These calculated values have been blurred a little, so none is exact

{"compound": "monoclinic ZrO2", "space_group": "P21/c", "system": "Ga on Zr's site next to Sr on Zr's site", "method": "approximate HSE06 hybrid DFT", "E_bind (positive = bound) for EF at midgap [eV]": 0.24}
{"compound": "HZO (HfZrO4)", "space_group": "Pc, monoclinic", "system": "Sc-on-Hf substitution paired with an Y-on-Hf substitution, chemically ordered alloy", "method": "approximate HSE06 hybrid DFT", "E_bind (positive = bound) for Sc_Hf^0 + Y_Hf^0 -> (Sc_Hf–Y_Hf)^0 [eV]": 0.91}
{"compound": "m-hafnium oxide", "system": "Si-on-Hf substitution paired with a Ta-on-Hf substitution", "method": "approximate HSE06 hybrid DFT", "E_bind (positive = bound) for Si_Hf^+ + Ta_Hf^+ -> (Si_Hf–Ta_Hf)^2+ [eV]": 0.28}
{"compound": "zincblende silicon carbide", "system": "vacancy on the Si sublattice paired with interstitial H", "method": "approximate HSE06 hybrid DFT", "remark": "v_Si–H_i can rearrange into a lower defect; v_Si can rearrange into a lower defect", "E_bind (positive = bound) for V_Si^- + H_i^+ -> (V_Si–H_i)^0 [eV]": 3.88}
{"compound": "zincblende SiGe", "space_group": "F-43m, cubic", "system": "vacancy on the Ge sublattice paired with interstitial O, chemically ordered alloy", "method": "approximate HSE06 hybrid DFT", "remark": "v_Ge–O_i(-2) can rearrange into a lower defect; the host may rearrange around v_Ge–O_i(-2); v_Ge–O_i can rearrange into a lower defect; v_Ge(-2) can rearrange into a lower defect", "E_bind (positive = bound) for V_Ge^2- + O_i^0 -> (V_Ge–O_i)^2- [eV]": 2.57}
{"compound": "β-Ga2O3", "space_group": "C2/m", "system": "In on Ga's site next to Zn on Ga's site", "method": "approximate HSE06 hybrid DFT", "E_bind (positive = bound) for Fermi level at the host's own trapped hole's level [eV]": -0.11}
{"compound": "gallium nitride (GaN)", "system": "P-on-N substitution paired with interstitial Ga", "method": "approximate HSE06 hybrid DFT", "E_bind (positive = bound) for EF at the VBM [eV]": 0.36}
{"compound": "wurtzite AlN", "space_group": "P63mc", "system": "Ga on Al's site next to S on N's site", "method": "approximate HSE06 hybrid DFT", "E_bind (positive = bound) for EF at the VBM [eV]": -0.08}
{"compound": "C", "space_group": "Fd-3m", "system": "N on C's site next to Sn on C's site", "method": "approximate HSE06 hybrid DFT", "E_bind (positive = bound) for neutral pair from neutral constituents [eV]": 1.83}
{"compound": "gallium arsenide (GaAs)", "system": "Mg-on-Ga substitution paired with a Si-on-As substitution", "method": "approximate HSE06 hybrid DFT", "E_bind (positive = bound) for EF at the VBM [eV]": -0.32}
{"compound": "rutile GeO2", "space_group": "P42/mnm", "system": "N on O's site next to N on O's site", "method": "approximate HSE06 hybrid DFT", "E_bind (positive = bound) for N_O^0 + N_O^2+ -> (N_O–N_O)^2+ [eV]": 2.35}
{"compound": "quartz (silica)", "space_group": "P3_221, trigonal", "system": "Hf-on-Si substitution paired with interstitial K", "method": "approximate HSE06 hybrid DFT", "E_bind (positive = bound) for Hf_Si^0 + K_i^+ -> (Hf_Si–K_i)^+ [eV]": 0.4}